# Approximate values from a learned model for real and hypothetical materials (not first-principles results)

monoclinic Ba2DySbO6 [P21/c, no. 14]; ML-DFT (r2SCAN) (remark: without LO-TO splitting); highest Γ-point phonon frequency 762 cm-1
trigonal ordered ZnSe0.5S0.5 [P3m1, no. 156], chromium substitutional on zinc (Cr_Zn), in the growth limit that most favours this defect; ML-r2SCAN with HSE06 band edges (remark: further charges may be stable); E_form (E_F at midgap) 0.86 eV
ScB2 on top of O-terminated diamond (100); ML-r2SCAN with HSE06 band edges (remark: this method failed a lab check); n-SBH 3.62 eV
Hf0.37Al0.35La0.28O1.685 glass; ML-r2SCAN+rVV10 (remark: a learned potential made the glass); Young's modulus E 117 GPa